Machine-learning estimates, not calculations

AgCoO2(0001) covered by ScRh3(111) | ML-r2SCAN+rVV10 (remark: this method failed a lab check: work of separation) | work of separation: 2.73 J/m²
TaSi2(0001) covered by Nb(100) | ML-r2SCAN+rVV10 | work of separation: 4.39 J/m²
P63/m Nb3Te4(10-10) on P42/nmc HfO2(001) | ML-r2SCAN+rVV10 (remark: this method failed a lab check: work of separation) | work of separation: 1.18 J/m²
NaInSe2(10-14) covered by HoAs(100) | ML-r2SCAN+rVV10 (remark: this method failed a lab check: work of separation) | work of separation: 1.05 J/m²
Pt2Si(101) covered by ThP(100) | ML-r2SCAN+rVV10 | work of separation: 2.33 J/m²
Au(001) on ZrN(001) (rock salt structure) | ML-r2SCAN+rVV10 (remark: this method has passed no lab check, and failed one on pairs that react) | work of separation: 2.44 J/m²
Pnma SrCO3(001) on Cm InGa3N4(010) [wurtzite (11-20)] | ML-r2SCAN+rVV10 | work of separation: 1.05 J/m²
F-43m CdS(110) on Fm-3m SrS(100) | ML-r2SCAN+rVV10 | work of separation: 0.45 J/m²
PbTe(100) covered by YAg(100) | ML-r2SCAN+rVV10 (remark: this method failed a lab check: work of separation) | work of separation: 1.96 J/m²
MgCl2(0001) covered by CuGaS2(110) | ML-r2SCAN+rVV10 | work of separation: 0.16 J/m²
Pnma BaCO3(001) on F-43m GaN(111)B | ML-r2SCAN+rVV10 | work of separation: 1.22 J/m²
Pm-3m Ca3PN(100) on P-31m CdAs2O6(10-10) | ML-r2SCAN+rVV10 | work of separation: 2.42 J/m²
PtSi(100) covered by YB4(100) | ML-r2SCAN+rVV10 | work of separation: 3.3 J/m²
AuSn(0001) covered by Ni2Si(001) | ML-r2SCAN+rVV10 | work of separation: 2.8 J/m²
I4/mmm NbPd3(001) on I4/mmm TaNi2(112) | ML-r2SCAN+rVV10 | work of separation: 4.64 J/m²
MgAs4(100) covered by LiBr(100) | ML-r2SCAN+rVV10 | work of separation: 0.22 J/m²
BeO(10-10) covered by ErMg(111) | ML-r2SCAN+rVV10 (remark: this method failed a lab check: work of separation) | work of separation: 1.61 J/m²
InGaSb2(112) [zincblende (110)] covered by Ta(110) | ML-r2SCAN+rVV10 (remark: this method failed a lab check: work of separation) | work of separation: 2.39 J/m²
Ta4AlC3(0001) covered by ZrSiS(001) | ML-r2SCAN+rVV10 | work of separation: 2.35 J/m²
Pm-3m ScAl3(111) on Fm-3m ScSb(100) | ML-r2SCAN+rVV10 | work of separation: 1.46 J/m²
LiGa(110) covered by CoSn2(101) | ML-r2SCAN+rVV10 | work of separation: 1.33 J/m²
NaCl(100) covered by K2SiF6(111) | ML-r2SCAN+rVV10 | work of separation: 0.21 J/m²
ZnGa2O4(100) covered by CaNb2O4(100) | ML-r2SCAN+rVV10 | work of separation: 2.15 J/m²
ZrB12(111) covered by Pt(100) | ML-r2SCAN+rVV10 | work of separation: 5.06 J/m²
CdSnP2(110) covered by RuO2(101) | ML-r2SCAN+rVV10 (remark: this method failed a lab check: work of separation) | work of separation: 1.21 J/m²
F-43m DyNiSb(100) on Fm-3m BaO(100) | ML-r2SCAN+rVV10 | work of separation: 1.21 J/m²
BaSnO3(110) covered by ZnCl2(010) | ML-r2SCAN+rVV10 | work of separation: 1.18 J/m²
SrTa2O6(001) covered by BaF2(110) | ML-r2SCAN+rVV10 | work of separation: 0.8 J/m²
NdPdBi(110) covered by LaPd3(110) | ML-r2SCAN+rVV10 (remark: this method failed a lab check: work of separation) | work of separation: 2.42 J/m²
AlF3(10-11) covered by SrTl(111) | ML-r2SCAN+rVV10 (remark: this method failed a lab check: work of separation) | work of separation: 0.9 J/m²
Fd-3m HfW2(111) on P63/mmc InSe(0001) | ML-r2SCAN+rVV10 (remark: this method failed a lab check: work of separation) | work of separation: 2.32 J/m²
Nd(0001) covered by ScGe(111) | ML-r2SCAN+rVV10 | work of separation: 2.05 J/m²